# Learned estimates of DFT results for materials that may not exist

When Cr2RhNiCo2Mn2 (No. 115) is calculated with ML-r²SCAN, the interband ε2 (1 eV) is 34.2. When NaDyCl4 (P2/c) is calculated with ML-r2SCAN+rVV10 (remark: 4f levels left out), the predicted gap slope with log volume is 1.56 eV. When the O vacancy (V_O) in bismuth phosphate (No. 88) is calculated with ML-DD-RSH-CAM (remark: further charges may be stable), the transition level below conduction band (+1/0) is 2.84 eV. We ran ML-r2SCAN + SOC on Zn4CdSe5 (No. 156) and found that its conduction spin splitting coefficient α is 0.0807 eV Å. When a (110) slab of cesium calcium fluoride (No. 221) (from the bulk band edges) is calculated with ML-HSE, the electron affinity is 0.64 eV. When a LaCuO2(01-12)/ZrS3(001) stack is calculated with ML-r2SCAN+rVV10 with HSE06 band edges, the conduction offset (film less substrate) is 2.70 eV. When the orthorhombic perovskite-type LaScO3(100)–Li(110) interface is calculated with ML-r2SCAN+rVV10 (remark: this method failed a lab check), the work of adhesion (at most twice the metal's surface energy) is 1.10 J/m². We ran ML-r2SCAN + SOC on K2TiAtBr5 (I4mm) and found that its valence spin splitting is 0.04 meV.